Estimates, from a fitted model

# ML-estimated band gap [eV]; ML-estimated bulk modulus [GPa]
Ba4Sc3Sn2Se4S12 | 1.93, 42.5
AgMg3GaS5 [P1] | 3.34, 61
SrP2Si | 1.94, 61
MgK4P2 | 1.40, 18.4
V0.828Ti0.092Ta0.92O4 | 2.03, 149
Bi0.89Ni0.11O2 | 1.72, 84
Rb2Cu3O4 | 1.62, 47.3
Sr1.98Ba0.02NiWO6 | 3.20, 152